Surrogate-model predictions

Pm-3n V3Si(100) on Fd-3m LaNi2(100)
functional: ML-r2SCAN+rVV10
work of separation (WoS): 3.54 J m⁻²

tetrapalladium sulfide (110) deposited on Ru5Si3 (010)
functional: ML-r2SCAN+rVV10
work of separation (WoS): 3.68 J m⁻²

Ti3AlC (111) deposited on Zr3Al3C5 (0001)
functional: ML-r2SCAN+rVV10
work of separation (WoS): 3.04 J m⁻²

copper germanium telluride (101) deposited on rubidium azide (100)
functional: ML-r2SCAN+rVV10
remark: this method failed a lab check: work of separation
work of separation (WoS): 0.39 J m⁻²

beryllium telluride (111)B deposited on KTbS2 (0001)
functional: ML-r2SCAN+rVV10
work of separation (WoS): 0.55 J m⁻²

strontium sulfide (100) deposited on PbBi2S4 (001)
functional: ML-r2SCAN+rVV10
work of separation (WoS): 0.39 J m⁻²

HoMg (100) deposited on lead chlorofluoride (001)
functional: ML-r2SCAN+rVV10
remark: this method failed a lab check: work of separation
work of separation (WoS): 1.66 J m⁻²

P63/mmc Ti2GaC(0001) on I4/mmm TiAl3(112)
functional: ML-r2SCAN+rVV10
work of separation (WoS): 3.95 J m⁻²

manganese titanate (01-12) deposited on silica (001) (P4_32_12)
functional: ML-r2SCAN+rVV10
work of separation (WoS): 2.69 J m⁻²

bismuth niobate (010) deposited on Ba5Nb4O15 (0001)
functional: ML-r2SCAN+rVV10
work of separation (WoS): 0.84 J m⁻²

CaAg (001) deposited on LaCu2 (10-10)
functional: ML-r2SCAN+rVV10
work of separation (WoS): 2.14 J m⁻²

magnesium silicon arsenide (001) deposited on iron diarsenide (101)
functional: ML-r2SCAN+rVV10
work of separation (WoS): 1.92 J m⁻²

pentatantalum trisilicide (211) deposited on lithium selenide (111)
functional: ML-r2SCAN+rVV10
remark: this method failed a lab check: work of separation
work of separation (WoS): 0.86 J m⁻²

Pnma MoO3(100) on Pnma GeSe(001)
functional: ML-r2SCAN+rVV10
work of separation (WoS): 0.26 J m⁻²

potassium bismuthide (0001) deposited on cubic cadmium selenide (110)
functional: ML-r2SCAN+rVV10
work of separation (WoS): 0.49 J m⁻²

rhodium (100) deposited on Zr3Si (110)
functional: ML-r2SCAN+rVV10
work of separation (WoS): 5.76 J m⁻²